Properties predicted by machine learning for real and hypothetical materials (not simulated directly)

* BrK8O7PbSb (space group P-1): ML-r2SCAN meta-GGA binding energy E_pol of a hole polaron 339 meV
* PtSnZr (space group F-43m): ML-r2SCAN meta-GGA binding energy E_pol of a hole polaron 7.2 meV
* GePb2Se4 (space group P21/c): ML-r2SCAN meta-GGA binding energy E_pol of a hole polaron 31 meV
* Sr2BeZrS5 (space group Cmc21): ML-r2SCAN meta-GGA binding energy E_pol of a hole polaron 82 meV
* C6H14N2O10 (space group P-1): ML-r2SCAN meta-GGA binding energy E_pol of a hole polaron 373 meV
* KLaO3Pd (space group C2/m): ML-r2SCAN meta-GGA binding energy E_pol of a hole polaron 233 meV
* LiSe2Tl (space group R-3m): ML-r2SCAN+rVV10 and r2SCAN binding energy E_pol of a hole polaron 38 meV
* Cu2HgVSe2S2 (space group C2): ML-r2SCAN meta-GGA binding energy E_pol of a hole polaron 12.7 meV
* B2Te3 (space group Imm2): ML-r2SCAN+rVV10 and r2SCAN binding energy E_pol of a hole polaron 1.93 meV
* Cu2F2HgS2Sr (space group P4mm): ML-r2SCAN meta-GGA binding energy E_pol of a hole polaron 101 meV
* Ge3La2O12Sr3 (space group Ia-3d): ML-r2SCAN meta-GGA binding energy E_pol of a hole polaron 309 meV
* Fe4SeS3 (space group P-4m2): ML-r2SCAN meta-GGA binding energy E_pol of a hole polaron 15.2 meV
* CsLiO (space group P4/nmm): ML-r2SCAN+rVV10 and r2SCAN binding energy E_pol of a hole polaron 243 meV
* SmBiO2Te (space group I4mm): ML-r2SCAN meta-GGA binding energy E_pol of a hole polaron 65 meV
* O5SrTm2Zn (space group Pnma): ML-r2SCAN meta-GGA binding energy E_pol of a hole polaron 242 meV
* AsAuLi2Se4 (space group I-42m): ML-r2SCAN meta-GGA binding energy E_pol of a hole polaron 16.2 meV